# ML estimates for known or invented materials (not first-principles results)

Crystal	Symmetry	Theory	Optical constant n at 589 nm
MgBe3Se4	P-4m2, No. 115	ML-r2SCAN shifted to the HSE06 gap	2.36